This document contains no calculations or measurements, only machine-learned estimates of what each named method would give. Some random noise has been added.

The short answer is that the ML-predicted HSE06 hybrid DFT binding energy (neutral pair from neutral constituents, positive = bound) for Co on Ga's site next to interstitial H in β-Ga2O3 (C2/m) is about 1.0 eV.
ML-predicted HSE06 hybrid DFT complex binding energy for neutral pair from neutral constituents (energy released on pairing) for Ni on the La site complexed with Te on the O site in hexagonal La<sub>2</sub>O<sub>3</sub>: 2.2 eV.
In the ML-predicted HSE06 hybrid DFT description of a defect pair of an interstitial hydrogen atom and an interstitial tantalum atom (H(i)–Ta(i)) in B3 AlAs, the pair binding energy for neutral defects (positive means attraction) is 2.2 eV.
At the ML-predicted HSE06 hybrid DFT level, the E<sub>bind</sub> for neutral pair from neutral constituents (energy released on pairing) for a fluorine interstitial defect adjacent to a vanadium interstitial defect in rutile (TiO<sub>2</sub>) is 4.1 eV.
Within the ML-predicted HSE06 hybrid DFT approximation, the pair dissociation energy (energy needed to split the neutral pair into isolated neutral defects) for the first-neighbour pair formed by a single P atom replacing Se and an extra Cl atom on the monolayer in single-layer MoSe2 takes the value about 2.19 eV.
In ML-predicted HSE06 hybrid DFT, the complex binding energy (sum of the two neutral formation energies minus that of the neutral pair) associated with substitutional Au on the W site and the O-on-Se substitution on neighbouring sites in single-layer WSe2 is 0.4 eV.
ML-predicted HSE06 hybrid DFT complex binding energy (neutral pair from neutral constituents, > 0 is attractive) for interstitial Au next to interstitial Co in zinc-blende CdTe (F-43m): 1.14 eV.
For a system consisting of a complex of Pt at an interstitial site and N at an interstitial site in hexagonal La2O3, the ML-predicted HSE06 hybrid DFT pair binding energy for neutral defects (positive = bound) is about 3.3 eV.
Evaluating the association energy (neutral defects, energy released on pairing) for the ($\mathrm{Pd_{Ga}}$ + $\mathrm{Te_{O}}$) complex in monoclinic Ga$_{2}$O$_{3}$ with ML-predicted HSE06 hybrid DFT gives 1.3 eV.
The ML-predicted HSE06 hybrid DFT value of the association energy for neutral defects (energy released on pairing) for a defect pair of a Mo interstitial defect and a W interstitial defect in α-quartz germanium dioxide is 0.6 eV.
The ML-predicted HSE06 hybrid DFT number for the binding energy (positive if they attract) (between neutral defects) of F on O's site next to Hf on Y's site in cubic Y2O3 (Ia-3) is about 0.45 eV.
For the N-Nb pair (N_i–Nb_Ca) in cubic calcium fluoride, the binding energy of the complex for neutral pair from neutral constituents (positive if bound) at the ML-predicted HSE06 hybrid DFT level of theory is about 7.30 eV.
Based on ML-predicted HSE06 hybrid DFT, the Eb for neutral pair from neutral constituents (isolated defects minus complex) for the bromine-manganese pair (Br_O–Mn_Sc) in C-type scandia is estimated at about 1.3 eV.
Using ML-predicted HSE06 hybrid DFT, we find that the pairing energy (isolated neutral defects minus neutral pair, positive if bound) for a single Sc atom replacing W adjacent to P on the S sublattice in single-layer WS2 is 0.5 eV.
